CaSrF4 [I41/amd] was studied in ML-DFT-r2SCAN, where its vibrational Helmholtz free energy at 298 K equals 8 meV atom⁻¹.
Cr<sub>2</sub>CdTeO<sub>8</sub> [Cmmm] was studied in ML-r²SCAN+U, where its vibrational Helmholtz free energy at 298 K equals 52 meV atom⁻¹.
Within ML-r²SCAN+rVV10, Rb3YEr2Se4O2 [P21] is found to have a vibrational Helmholtz free energy at 298 K of -36 meV atom⁻¹.
Within ML-DFT-r2SCAN, F<sub>6</sub>RhY [Fm-3m, #225] is found to have a vibrational Helmholtz free energy at 298 K of 15 meV atom⁻¹.
Ag<sub>6</sub>SbO<sub>8</sub> [Fm-3m] was studied in ML-DFT-r2SCAN, where its vibrational Helmholtz free energy at 298 K equals 11 meV atom⁻¹.
Within ML-DFT-r2SCAN, GaGdSb [F-43m] is found to have a vibrational Helmholtz free energy at 298 K of -55 meV atom⁻¹.
Ba<sub>6</sub>GaSiNi<sub>3</sub>Sb<sub>7</sub> [P-1] was studied in ML-r²SCAN+rVV10, where its vibrational Helmholtz free energy at 298 K equals -57 meV atom⁻¹.
Rh<sub>3</sub>Ge<sub>2</sub>Sb [P6/mmm] was studied in ML-DFT-r2SCAN, where its vibrational Helmholtz free energy at 298 K equals -27 meV atom⁻¹.